Estimates, from a fitted model

For each compound: ML-estimated atomic volume [Å^3]; ML-estimated formation enthalpy [eV/atom]
Li2U2SiO8F2 is 13.8 -3.20
Li2Sc2U5CrO22 is 13.7 -3.11
Cs8PaN2F7 is 26 -2.41
Ce2Mn3U9As7 is 22 -0.79
UC19Rh7O19 is 16.9 -0.80
Cs2ThPd3Se6 is 29 -1.07